Values estimated by a neural network for materials that may not exist:

With ML-r2SCAN, we obtain for Mo3MnGa2C2 in P3m1 a N(EF) of 0.463 per eV per atom.
Calculations on C6H4P2Te3 in Cc with ML-r2SCAN yield a r²SCAN energy gap without spin-orbit interaction of 1.23 eV.
With ML-r²SCAN with HSE06 band edges, we obtain for a Mn-on-Ba substitution in BaSnF6 in R-3 (in the growth that favours it most) (remark: further charges may be stable) a charge-state +1 formation energy (EF at the VB maximum) of -2.10 eV.
With ML-r2SCAN, we obtain for TiAl6Si6 in P6/mmm a B/G of 2.03.
Calculations on CaLaMg10 in Pmmm with ML-r2SCAN yield a reflectivity (450 nm) of 70.4 %.
With ML-r2SCAN, we obtain for CaGeB2Te6 in P1 an electron Fröhlich coupling constant of 0.59.
With ML-r2SCAN, we obtain for La2CeZrGa4Sn in P-6m2 a volume per atom of 24.5 Å3/atom.
Calculations on the BTaO4 (010) surface in P2/c (from the bulk band edges) with ML-r2SCAN yield an electron affinity χ of 3.67 eV.
Calculations on K2LuBr5 in Cmcm with ML-r²SCAN+rVV10 shifted to the HSE06 gap yield a refractive index nc at 589 nm of 1.76.
With ML-r²SCAN with HSE06 band edges, we obtain for a F-on-O substitution in ordered Mg0.75Zn0.25O in P4/mmm (in the growth that favours it most) (remark: further charges may be stable) a charge-state +1 formation energy (EF at the VB maximum) of -1.80 eV.
Calculations on CaPt2Si2 in Fddd with ML-r2SCAN yield a reflectivity (633 nm) of 60.6 %.
With ML-r²SCAN+U, we obtain for Bi2NiMnO6 in P21/c an average phonon wavenumber of 302 cm⁻¹.